About these data: all values are estimated by a machine-learned model of the named method and are neither calculated nor measured. Some random noise has been added.

Estimated binding energy for an extra Au atom between lattice sites directly beside a vacancy in germanium (remark: all defects neutral) (ML-estimated HSE06): 3.15 eV.
Estimated neutral binding energy (referenced to the two isolated neutral defects, positive if pairing is favoured) for the product of an extra S atom between lattice sites falling into a single O vacancy in Si2N2O (Cmc21) (ML-estimated HSE06): 6.77 eV.
When Sn(100) in contact with Ta-ended Ta2N(0001) (ε-Fe2N structure) across an interface containing 6.6e14 H atoms per square centimetre (remark: not checked against measurements) is treated with ML-estimated r2SCAN, the relaxed separation work (lower of the values for leaving the impurity on the film or on the substrate) is 1.8 J/m2.
[ML-estimated HSE06] The defect-pair binding energy for the nearest-neighbour configuration of the In_Ge substitutional defect and an extra C atom between lattice sites in Ge (Fd-3m) (remark: all defects neutral) is 0.8 eV.
The ML-estimated r2SCAN data give the bulk-to-interface segregation energy for Sb occupying one Si site at an interface site in the ErSb/SiGe(110) stack (remark: an idealized interface) as -1.6 eV.
Using ML-estimated HSE06, we find that the complex binding energy (sum of the two neutral formation energies minus that of the neutral pair) for interstitial Cr immediately neighbouring interstitial Mn in MoS2 (P63/mmc) is 1.7 eV.
The ML-estimated HSE06 data give the neutral-pair binding energy (positive when the pair is more stable than its separate neutral parts) for one Nb atom in place of a host Ge atom and interstitial Pd side by side in germanium as 1.06 eV.
Q: What is the ML-estimated HSE06 pairing energy (isolated neutral defects minus neutral pair, positive if bound) for a substitutional Te atom and substitutional La side by side in Ge? A: 2.2 eV.
Modelling a layer of Sn(100) on a substrate of Ni2Si(210) (Co2Si structure) with 6.4 H atoms per square nanometre sandwiched between them (remark: this method has passed no lab check, and failed one on pairs that react) with ML-estimated r2SCAN+rVV10, one finds that the work of adhesion (energy per area to part the interface into relaxed surfaces, leaving the impurity where the energy is lower) is about 1.0 J/m².
If ML-estimated HSE06 is used for O occupying one Ge site and substitutional Bi side by side in germanium, the resulting neutral complex binding energy is about 1.21 eV.
